| compound | symmetry | functional | remark | result |
|---|---|---|---|---|
| rhombohedral hafnium carbodiimide | R-3 | ML-DFT-r2SCAN | - | formation enthalpy -0.56 eV atom⁻¹ |
| junction between MgS and MgS0.625Se0.375 on InP(110) | - | ML-HSE06+SOC | this method failed a lab check | conduction band offset of MgS0.625Se0.375 with respect to MgS -0.04 eV |